Machine-learning estimates, not calculations

| Formula | System | Theory | Result |
|---|---|---|---|
| orthorhombic Si2N2O | Cl-on-O substitution paired with a single Sn atom replacing Si at nearest-neighbour distance | ML-estimated HSE06 | binding energy (positive if they attract) (Cl_O(-1) + Sn_Si(0) → Cl_O–Sn_Si(-1)) 1.95 eV |
| wurtzite GaN | single Cu atom replacing Ga and In substituting for Ga side by side | ML-estimated HSE06 | binding energy in the neutral charge state 0.04 eV |